Surrogate-model predictions

When PtCoO2(0001) grown on CsAuCl3(001) is calculated with surrogate r2SCAN+rVV10 (remark: this method failed a lab check: work of separation), the work per unit area to separate the interface into two free surfaces is 0.6 J/m^2.

When Sn(100)/Sr-terminated SrZrO3(101) is calculated with surrogate r2SCAN+rVV10 (remark: this method failed a lab check: a work of adhesion's change between two substrates), the reversible work per unit area to separate the interface into two free surfaces is 0.8 J/m^2.

When AlInAs2(112) [zincblende (110)] grown on Sc2Te3(001) is calculated with surrogate r2SCAN+rVV10, the work per unit area to separate the interface into two free surfaces is 1 J/m^2.

We ran surrogate r2SCAN+rVV10 on Al(110) grown on KZnF3(110) (remark: this method failed a lab check: work of separation) and found that its work per unit area to separate the interface into two free surfaces is 1.2 J/m^2.

When LaMg2(110) grown on InAs(110) is calculated with surrogate r2SCAN+rVV10 (remark: this method failed a lab check: work of separation), the work per unit area to separate the interface into two free surfaces is 1.9 J/m^2.

When SrGa4(101) grown on SnS2(0001) is calculated with surrogate r2SCAN+rVV10 (remark: this method failed a lab check: work of separation), the work per unit area to separate the interface into two free surfaces is 1 J/m^2.

When K2PdCl6(111) grown on Sc2O2S(0001) is calculated with surrogate r2SCAN+rVV10, the work per unit area to separate the interface into two free surfaces is 0.5 J/m^2.

When Ba3TiS5(001) grown on Li3TaO4(001) is calculated with surrogate r2SCAN+rVV10, the work per unit area to separate the interface into two free surfaces is 0.9 J/m^2.

When Pm-3m MgPd(110) on P21/c La2Si2O7(011) is calculated with surrogate r2SCAN+rVV10 (remark: this method failed a lab check: work of separation), the work per unit area to separate the interface into two free surfaces is 1 J/m^2.

When KTaO3(110) grown on RbLuS2(10-14) is calculated with surrogate r2SCAN+rVV10, the work per unit area to separate the interface into two free surfaces is 0.7 J/m^2.

When P63/mmc Zn(0001) on I-42m Cu2CdSnTe4(103) is calculated with surrogate r2SCAN+rVV10 (remark: this method failed a lab check: work of separation), the work per unit area to separate the interface into two free surfaces is 0.6 J/m^2.

We ran surrogate r2SCAN+rVV10 on CuAl(10-1) grown on BaMg2Sb2(0001) (remark: this method failed a lab check: work of separation) and found that its work per unit area to separate the interface into two free surfaces is 1.6 J/m^2.

We ran surrogate r2SCAN+rVV10 on FeSe2(001) grown on Zr3GeO8(101) and found that its work per unit area to separate the interface into two free surfaces is 0.9 J/m^2.

When Au(001)/BiOCl(001) is calculated with surrogate r2SCAN+rVV10 (remark: this method failed a lab check: a work of adhesion's change between two substrates), the reversible work per unit area to separate the interface into two free surfaces is 0.4 J/m^2.

We ran surrogate r2SCAN+rVV10 on Fd-3m LuRh2(110) on Pnma GdAlO3(001) (remark: this method failed a lab check: work of separation) and found that its work per unit area to separate the interface into two free surfaces is 2.2 J/m^2.

We ran surrogate r2SCAN+rVV10 on Pm-3m YB6(110) on I4/mmm In(110) and found that its work per unit area to separate the interface into two free surfaces is 1.5 J/m^2.

We ran surrogate r2SCAN+rVV10 on BeF2(10-10) grown on Ca3PN(110) and found that its work per unit area to separate the interface into two free surfaces is 0.9 J/m^2.

When ZrMo2(100) grown on MgIn2S4(100) is calculated with surrogate r2SCAN+rVV10 (remark: this method failed a lab check: work of separation), the work per unit area to separate the interface into two free surfaces is 3.4 J/m^2.

We ran surrogate r2SCAN+rVV10 on TbHg(111) grown on Ti3Al(0001) and found that its work per unit area to separate the interface into two free surfaces is 2.8 J/m^2.

When Pt3Si(11-1) grown on CaGa4O7(100) is calculated with surrogate r2SCAN+rVV10 (remark: this method failed a lab check: work of separation), the work per unit area to separate the interface into two free surfaces is 1.9 J/m^2.

When MgSe(100) grown on SrN2O6(100) is calculated with surrogate r2SCAN+rVV10, the work per unit area to separate the interface into two free surfaces is 0.4 J/m^2.

We ran surrogate r2SCAN+rVV10 on Ti3AlN(110) grown on YbSi2(11-21) and found that its work per unit area to separate the interface into two free surfaces is 3.8 J/m^2.

When TiRu(110) grown on CuAlS2(110) is calculated with surrogate r2SCAN+rVV10 (remark: this method failed a lab check: work of separation), the work per unit area to separate the interface into two free surfaces is 2.3 J/m^2.

We ran surrogate r2SCAN+rVV10 on TiB(001) grown on Cu2HgSiTe4(103) (remark: this method failed a lab check: work of separation) and found that its work per unit area to separate the interface into two free surfaces is 2.4 J/m^2.

We ran surrogate r2SCAN+rVV10 on P6/mmm NbB2(10-11) on R-3m RbLuO2(0001) (remark: this method failed a lab check: work of separation) and found that its work per unit area to separate the interface into two free surfaces is 0.5 J/m^2.

When Ca3SnO(110) grown on Ba2NF(10-14) is calculated with surrogate r2SCAN+rVV10, the work per unit area to separate the interface into two free surfaces is 0.9 J/m^2.

We ran surrogate r2SCAN+rVV10 on ScSi(010) grown on La2BiO2(103) and found that its work per unit area to separate the interface into two free surfaces is 1.4 J/m^2.

When Ta2AlC(0001) grown on ferroelectric orthorhombic ZrO2(100) is calculated with surrogate r2SCAN+rVV10 (remark: this method failed a lab check: work of separation), the work per unit area to separate the interface into two free surfaces is 2.9 J/m^2.

When Fm-3m ThO2(111) on P-1 Bi4O7(010) is calculated with surrogate r2SCAN+rVV10, the work per unit area to separate the interface into two free surfaces is 0.4 J/m^2.

We ran surrogate r2SCAN+rVV10 on YSe(100) grown on SiO2(100) (P41212) (remark: this method failed a lab check: work of separation) and found that its work per unit area to separate the interface into two free surfaces is 2.5 J/m^2.

When Co2FeSi(110) grown on LaRh(001) is calculated with surrogate r2SCAN+rVV10, the work per unit area to separate the interface into two free surfaces is 3 J/m^2.

We ran surrogate r2SCAN+rVV10 on KHgF3(100) grown on TiO2(100) (P42/mnm) and found that its work per unit area to separate the interface into two free surfaces is 1.4 J/m^2.